Output of a DFT surrogate for real and hypothetical materials (not simulated directly)

Crystal  Symmetry  System  Method  Remark  Result
Zn3CdAsCl5  #23  -  ML-HSE06 hybrid DFT  -  estimated bandgap 3.03 eV
ScMn3GaN  #123  -  ML-r2SCAN meta-GGA  -  r2SCAN plasma frequency 2.62 eV
amorphous Al50Se44Sc6 oxide  -  -  ML-r2SCAN meta-GGA  a learned potential made the glass  formation energy per atom (ΔE_f) -2.41 eV atom⁻¹
BaTi4O9  #59  interstitial H (H_i)  ML-HSE06 hybrid DFT  further charges may be stable  transition level ε(0/1−) measured from the VBM 4.20 eV
Ta2InC  #194  -  ML-r2SCAN meta-GGA  -  estimated bandgap 0.00 eV
Mg3Pd12Cu  #194  -  ML-r2SCAN meta-GGA  -  heat of formation -0.33 eV atom⁻¹
NaDySe2  #166  (10-14) surface  ML-r2SCAN+rVV10  4f levels left out  valence band maximum below the vacuum level 5.26 eV
Ga3Ag on amorphous HfO2  -  -  ML-r2SCAN meta-GGA  a learned potential made the glass  unrelaxed W_ad 0.72 J/m2